Machine-learning estimates, not calculations

Crystal	Theory	Remark	Work of separation [J/m²]
rubidium chloride (100) covered by Ba$_4$Sb$_2$O(001)	ML-predicted r2SCAN+rVV10	-	0.25
strontium zinc oxide (001) covered by platinum diselenide (0001)	ML-predicted r2SCAN+rVV10	this method failed a lab check: work of separation	0.59
diplatinum silicide (112) covered by ScRh$_3$(100)	ML-predicted r2SCAN+rVV10	-	3.91
cadmium metaarsenate (10$\bar{1}$0) covered by indium(I) iodide (010)	ML-predicted r2SCAN+rVV10	-	0.75
terbium phosphate (100) covered by Zr$_5$Te$_6$(10$\bar{1}$0)	ML-predicted r2SCAN+rVV10	this method failed a lab check: work of separation	0.67
bismuth metasilicate (100) covered by SmSF(001)	ML-predicted r2SCAN+rVV10	-	1.13
barium(110) coating on WC-terminated ditungsten carbide (110) (ζ-Fe2N type)	ML-predicted r2SCAN+rVV10	this method has passed no lab check, and failed one on pairs that react	2.2
P6/mmm TiB2(0001) on I41/amd ThSiO4(110)	ML-predicted r2SCAN+rVV10	this method failed a lab check: work of separation	2.36
red lead (100) covered by copper(110)	ML-predicted r2SCAN+rVV10	this method failed a lab check: work of separation	1.79
Fm-3m Al(111) on P2/c InNbO4(110)	ML-predicted r2SCAN+rVV10	this method failed a lab check: work of separation	1.53
tantalum monoboride (111) covered by lanthanum bismuthide (100)	ML-predicted r2SCAN+rVV10	-	2.03
potassium peroxide (010) covered by calcium bromide (010)	ML-predicted r2SCAN+rVV10	-	0.2
P4/mmm K2PtCl4(111) on P-3m1 Mg3Sb2(0001)	ML-predicted r2SCAN+rVV10	-	0.44
P-3m1 Sc2C(0001) on R-3m Sr2NBr(0001)	ML-predicted r2SCAN+rVV10	this method failed a lab check: work of separation	0.97
zinc germanium phosphide (110) covered by LaRh$_2$(110)	ML-predicted r2SCAN+rVV10	this method failed a lab check: work of separation	2.83
barium tritelluride (100) covered by PrCd(110)	ML-predicted r2SCAN+rVV10	this method failed a lab check: work of separation	1.82